Ir3Nb13 in Amm2, #38
functional: ML-DFT-r2SCAN
ρλ product along the least favorable axis: 13.0 ×10⁻¹⁶ Ω m²

MgCa2Nb in P4/mmm, #123
functional: ML-DFT-r2SCAN
ρλ product along the least favorable axis: 29.6 ×10⁻¹⁶ Ω m²